Estimates, from a fitted model

# ML-estimated polycrystalline shear modulus [GPa]
SiZn2Ag2O5: 25.6
Ca₁₃Si₆Ge₈P₂₂: 34.6
Ag₆O: 27.5
CsZnF3: 23.0
Co₂Sb₂TiZn: 56
FeSiPt₂: 64
VNbRh₂O₈: 72
Ni₆Si₅: 81
Pt₅S: 45.9
Li₂V₄CuS₁₂ (C2/c, no. 15): 23.7
Zn(FeF₄)₂: 32.1
La₂AlInAs₄: 36.0
Zn₂SiSnP₄: 47.4
MgFe2Sb1.8P0.2: 40.9
Li₄Zn₀.₈Cd₀.₂P₂: 30.0
NaCu₂: 25.2
Mg₂SiSe₄: 26.6
SrLa₂Al₂O₇: 98
Pd2Si0.44Sn0.5445Al0.0055Sb0.01 (Fm-3m): 45.9
Pd₃In: 49.8
Ti₆FeSiC₄: 131
CrFeC: 142
Na2Nb5Zn6N13: 56
Y₂FeO₄: 55
In0.7Sn0.3V3: 58
Hf₂Sc₂W₂O₁₃: 84
Ta₃Ge: 81
ZrFePd: 56
Mg₀.₇₈Ba₀.₂₂F₂: 38.9
Mn0.96Fe0.04: 75
BaYCuFe₀.₂Ga₀.₈O₅: 64
Br₆S (Pnma, no. 62): 4.62